Q: What does ML-r2SCAN+U give for a (001)-oriented CaCuO2 surface [I41/amd, tetragonal] (from the bulk band edges)?
A: The ionisation energy is 3.52 eV.

Task: estimate the ML-r2SCAN meta-GGA result for SmAu2Zr2 [I4/mmm, tetragonal].
Answer: room-temperature resistivity 42.9 micro-ohm cm